Machine-learning estimates, not calculations

Compound & Theory & Remark & W_sep [J m-2] \\
\hline
Pm-3m ThRh3(100) on I-4 ZnIn2Se4(100) & ML-predicted r2SCAN+rVV10 & this method failed a lab check: work of separation & 2.6 \\
cubic TiN(100) on top of tetragonal Ni3P(100) & ML-predicted r2SCAN+rVV10 & - & 2.67 \\
pyrochlore Bi2Ir2O7(110) on top of tetragonal TiAl3(101) & ML-predicted r2SCAN+rVV10 & - & 4.57 \\
Fm-3m VH2(110) on Cmcm VB(010) & ML-predicted r2SCAN+rVV10 & - & 5.16 \\
half-Heusler YNiSb(110) on top of rhombohedral KNdS2(10-14) & ML-predicted r2SCAN+rVV10 & - & 0.88 \\
Al(111)/YSi(010) (CrB type) interface & ML-predicted r2SCAN+rVV10 & this method has passed no lab check, and failed one on pairs that react & 1.8 \\
tetragonal Ti2N(110) on top of face-centered cubic Pb(100) & ML-predicted r2SCAN+rVV10 & - & 2.58 \\
monoclinic TaAs2(20-1) on top of tetragonal Hf2Si(001) & ML-predicted r2SCAN+rVV10 & - & 3.73 \\
CrB-type TaB(010) on top of cubic SrHg(110) & ML-predicted r2SCAN+rVV10 & - & 2.41 \\
C49 HfGe2(001) on top of α-BaCu2Se2(001) & ML-predicted r2SCAN+rVV10 & this method failed a lab check: work of separation & 1.84 \\
cubic LaB6(111) on top of cubic BaTe(100) & ML-predicted r2SCAN+rVV10 & this method failed a lab check: work of separation & 0.75 \\
cubic CaS(100) on top of rhombohedral KNdTe2(10-11) & ML-predicted r2SCAN+rVV10 & - & 0.27 \\